Estimates, from a fitted model

# ML-estimated band gap [electron volts]; ML-estimated bulk modulus [GPa]; ML-estimated Debye temperature Θ_D [K]
Zn2VBiS6 (zinc vanadium bismuth sulfide), 1.4 36.0 236
Ru0.7Os0.3O2, 0.38 278 523
Cs1.6Rb0.4LiInCl6, 5.0 18.6 179
NdTe1.78Sb0.22, 0.56 58 207
La2O11S4, 5.7 37.3 302
Li0.99Cs0.01ClO4 (No. 62), 8.6 23.0 328
Ir0.08Zr0.92O2 (iridium zirconium oxide), 3.1 194 536
Zn0.94Hg0.06Se (zinc mercury selenide), 2.2 62 261
DyZr0.03Sc2.97S6 (dysprosium zirconium scandium sulfide), 1.8 82 362
Cl4O5Sr3Ti2, 3.2 56 311
C4GeNa2O8, 4.0 30.0 355
CdLaRbTe3 (cadmium lanthanum rubidium telluride) (No. 63), 2.0 18.5 139
CuHg0.95Zn0.05SbSe3, 0.9 38.1 169
RbBa2Nb2.1P0.9O10, 3.5 79 363
Sr2GeS4 (Ama2), 3.2 39.6 259
Ca2ZnAs0.02Sb1.98, 0.69 43.3 254
In0.1Cd0.98Sb0.02Te0.9, 1.3 38.1 160
La3Mn8GaSe14 (lanthanum manganese gallium selenide), 1.7 53 232
RbBi2Br7 (rubidium bismuth bromide) (No. 2), 2.7 13.5 110
Cu1.65Na0.35ZnSnS4, 1.5 63 294
HO7PSe2, 4.9 31.3 313
KSn2Br5 (potassium tin bromide), 3.1 15.4 137
WSe0.99Te1.01, 1.1 48.0 201
GdH2N0.94P0.06O5, 4.9 58 345